ML-r²SCAN with HSE06 band edges predicts that Zr₂Si on top of SiGe(100) (remark: this method failed a lab check) has an n-SBH of 0.52 eV. ML-r²SCAN gives Ca₇GaSbPb₃ [I4/mmm] a bulk modulus K of 35.7 GPa. ML-r²SCAN+rVV10 predicts that TaN-terminated ε-TaN-type TaN(0001) with a Pt₃Sn(111) overlayer (remark: this method failed a lab check) has a reversible work per unit area to separate the interface into two free surfaces of 2.08 J/m^2. ML-r²SCAN predicts that the (11-1) surface of CaCd(AsO4)(OH) [C2] has a γ_surf of 0.68 J/m^2. ML-HSE06 predicts that the (100) face of MgGe₂O₅ [Cmcm] (from the bulk band edges) has a valence band maximum below the vacuum level of 8.00 eV. ML-r²SCAN+rVV10 gives Cs₅SnBr₂Cl₃F₄ [P1̄] an effective mass of holes of 8.5 m₀. ML-r²SCAN predicts that non-crystalline Hf₀.₅₃Zr₀.₂₄Al₀.₂₃O₁.₈₈₅ (remark: a learned potential made the glass) has a static dielectric constant ε_0 of 18.1. ML-r²SCAN, quasi-harmonic to first order predicts that VWFeCoSi₂ [Pmc2₁] has a mean linear thermal expansion coefficient at 300 K from r2SCAN of 7.1 ppm/°C. ML-HSE06 predicts that non-crystalline Ge₀.₇₅Al₀.₁₉Y₀.₀₆OxNy (N/(N+O) = 0.24) (remark: a learned potential made the glass) has a predicted band gap including tail states of 3.79 eV. ML-r²SCAN+rVV10 predicts that monolayer BiOI on VTe2 has an energy per unit area to separate the interface into unrelaxed slabs of 0.23 J/m^2. ML-r²SCAN predicts that YCu₈ [I4/mmm] has an unscreened plasma frequency of 5.05 eV. ML-r²SCAN with hybrid band edges gives Ba₀.₇Ta₀.₃O₁.₄₅ on top of GaN (remark: a learned potential made the glass; this method failed a lab check) an electron tunneling barrier of 1.55 eV. ML-r²SCAN with HSE06's shift predicts that non-crystalline La₀.₄₉Hf₀.₁₉Al₀.₁₈Si₀.₁₄O₁.₆₆₅ (remark: a learned potential made the glass; this method failed a lab check) has a predicted Tauc optical gap of 5.72 eV. ML-r²SCAN+rVV10 predicts that non-crystalline Si₀.₇₂Hf₀.₁₉Zr₀.₀₉OxNy (N/(N+O) = 0.36) (remark: a learned potential made the glass) has a modulus of elasticity in tension of 129 GPa. ML-r²SCAN predicts that Li2Pb2Te3 [R-3m] has an E_form of -0.73 eV per atom. ML-r²SCAN predicts that a neutral Al vacancy (V_Al) in AcPt₂Al [P6₃/mmc] (Al-rich) has an energy of formation of 2.82 eV. ML-HSE06 predicts that a Ni dopant on an As site (Ni_As) in CuAl₃As₂S₂ [I4mm] (remark: further charges may be stable) has a trap level E_t − E_v (0/−) of 0.61 eV. ML-r²SCAN gives the (110) face of Sr₂ZrIn₈Ga₄Au₃ [P1] an electron work function of 3.78 eV. ML-r²SCAN predicts that a dilute Fe solute in W [Im-3m] has a ΔH_sol (elemental solute reference) of 0.96 eV. ML-r²SCAN predicts that Sr₂Hf₅Mn₈ [Im3̄] has a bulk modulus K of 54 GPa. ML-r²SCAN gives ordered MgTe₀.₂₅Se₀.₇₅ [P4̄3m] (temperature: 300) an isotropic average of the lattice thermal conductivity tensor at 300 K without isotopic disorder (phonon Boltzmann equation, r2SCAN meta-GGA) of 14.9 W/mK. an ML model of a learned potential gives non-crystalline As₃₅S₄₈Sb₁₇ a volumetric mass density of 3.68 g/cm^3. ML-r²SCAN+U gives Ti3AlIn2Fe5O18 [P-1] an effective mass of holes of 5.2 m₀. ML-r²SCAN predicts that the (110) face of AgZrF₆ [P1̄] has a valence band maximum below the vacuum level of 8.90 eV.